Neural-network predictions for materials that may not exist (not simulated directly):

With ML-PBEsol, we obtain for trigonal GeY4Ti4O15 (space group P-3c1, #165) a high-frequency dielectric constant of 6.60.
With ML-HSEsol, we obtain for tetragonal BaSi2Se5 (space group I-42d, #122) a high-frequency dielectric constant of 5.31.
With ML-HSE06, we obtain for C12H8Cl3NO2S (space group P-1) a high-frequency dielectric constant of 2.89.
With ML-r2SCAN, we obtain for trigonal Ba2RbNF2 (space group P-3m1, #164) a high-frequency dielectric constant ε_∞ (r2SCAN) of 3.87.